ML-r2SCAN+U+rVV10 gives BaMnCl6 (C2/c) a hole mass of 3.7 m_e.
ML-r2SCAN+rVV10 gives Sr8La3GdIn4Se20 (Cmc2_1) (T = 300 K) an isotopically pure lattice thermal conductivity of 0.89 W/(m K).
ML-DFT (r2SCAN) predicts that a neutral O vacancy in Y2O2(O2) (P-3m1) (O-rich) has a defect formation energy of 0.37 eV.
ML-r2SCAN+rVV10 gives a neutral Ge vacancy in LiGe3Te4 (Pm-3m) (Ge-rich) a defect formation energy of 0.04 eV.
ML-hybrid DFT (HSE06) gives Ta2O5 (P42/mbc) a hole mass of 2.34 m_e.
ML-DFT (r2SCAN) gives CaAg2Au4Ge (R-3m) an energy of formation of -0.21 eV/atom.
ML-r2SCAN+rVV10 gives NaH(100) deposited on Li2S(110) (remark: this method failed a lab check) a work of separation of 0.42 J/m².
ML-DFT (r2SCAN) predicts that SnZn on amorphous HfO2 (remark: a learned potential made the glass; this method failed a lab check) has an effective work function of 4.10 eV.
ML-r2SCAN with HSE06 band edges gives a Co3B/AlGaSb2(001) Schottky contact (remark: this method failed a lab check) an electron barrier of 0.51 eV.
ML-DFT (r2SCAN) predicts that Li6HfThTeN4 (P1) has a mean electron mass of 1.07 m_e.
ML-r2SCAN with HSE06 band edges gives the point defect Cl(O) in Cs2TeO4 (Pnma) (in the growth environment that most promotes this defect) (remark: further charges may be stable) a formation energy with Fermi level in mid gap of 1.47 eV.
ML-DFT (r2SCAN) predicts that SrCo6Ge3Ir2 (Cm) has an estimated band gap of 0.00 eV.
ML-r2SCAN+rVV10 with HSE06 band edges predicts that the point defect In(Hg) in Cu2HgSiTe3S (Cm) (remark: further charges may be stable) has a transition level above valence band (+1/0) of 0.75 eV.
ML-DFT (r2SCAN) gives Ac2CuSb2Pd (P6_3/mmc) a shear modulus of 36.8 GPa.
ML-RPBE gives a SrCu9Si4(001) slab (I4/mcm) an adsorption energy of CO by RPBE of -0.75 eV.
ML-hybrid DFT (HSE06) gives the point defect N(Se) in SrCuScSe2S (Cmcm) (remark: further charges may be stable) a transition level above valence band (0/-1) of 0.04 eV.
ML-DFT (r2SCAN) gives PdAs2 on 4H-SiC(0001) an interface energy of 1.70 J/m².
ML-r2SCAN+rVV10 predicts that non-crystalline P2O5–SrO–B2O3–SiO2 (23.9 mol% P2O5, 38 mol% SrO, 16.9 mol% B2O3, 21.1 mol% SiO2) (remark: a learned potential made the glass) has a formation energy of -2.82 eV/atom.
ML-DFT (r2SCAN) gives Si solute in hcp Co at 800 K a free energy of segregation to grain boundaries of -0.25 eV.
ML-r2SCAN+U gives Sr2Fe3YO8 (C2) (T = 300 K) an isotopically pure lattice thermal conductivity of 2.81 W/(m K).
ML-HSE06, on the structure from r2SCAN+rVV10 gives Ba6TeS5 (Pna2_1) an electronic permittivity in HSE06 of 4.62.
ML-RPBE gives the (102) surface of ZnBeTe2 (I-42d) an adsorption energy of CO by RPBE of -0.55 eV.
ML-DFT (r2SCAN) predicts that Y2Ti6In2Ge3C2 (P4/mmm) has a shear modulus of 75 GPa.
ML-r2SCAN with HSE06's shift predicts that non-crystalline Si0.8B0.2O0.91N0.66 (remark: a learned potential made the glass; this method failed a lab check) has an estimated Tauc gap of 5.21 eV.
ML-DFT (r2SCAN) gives a BaAg2As2Se3S2(11-20) slab (P3) an ionization energy of 5.15 eV.
ML-DFT (r2SCAN) gives the (211) surface of Ir5Ni4 (I4/mmm) a work function of 4.96 eV.
ML-r2SCAN with HSE06 band edges gives Zr5Si3 on AlGaAs2(001) (remark: this method failed a lab check) an electron barrier of 0.82 eV.
an ML model of a dielectric-dependent hybrid+SOC predicts that the Ag0.5K0.5TaO3–CaSn0.75Hf0.25O3 heterointerface, (001) orientation, at the in-plane lattice constant of Sr0.5Pb0.5HfO3 (remark: this method failed a lab check) has an electron barrier from the first layer into the second of 0.91 eV.
ML-r2SCAN and r2SCAN+rVV10 predicts that Dy2Se3 (Pnma) has a static permittivity of 18.6.
ML-r2SCAN+rVV10 with HSE06 band edges predicts that R-3m Ba3P2O8(0001) on I41/amd LuVO4(100) has a valence offset (film less substrate) of 1.66 eV.
ML-RPBE predicts that a Zr6Zn2O(212) slab (P4/mnc) has an adsorption energy of H by RPBE of -1.08 eV.
ML-r2SCAN+U gives the B_Be + Be_B antisite pair in BeB2O4 (Pc) (charge: 0) an energy to exchange two nearby atoms of 1.66 eV.